Estimates for ideal, clean interfaces

## Mg₃P₂(110)/cubic CdS(110)
ML-predicted r²SCAN+rVV10 results
ideal work of separation: 1.6 J m⁻²

## Immm Sr2PdO3(001) on Fd-3m Ge(110)
ML-predicted r²SCAN+rVV10 results
ideal work of separation: 0.57 J m⁻²

## Hf(0001)/ilmenite-type CaSnO₃(0001)
ML-predicted r²SCAN+rVV10 results
remark: this method failed a lab check: work of separation
ideal work of separation: 2.26 J m⁻²

## IrF₃(101̄1)/SiO₂(001) [I4̄2d]
ML-predicted r²SCAN+rVV10 results
ideal work of separation: 1.59 J m⁻²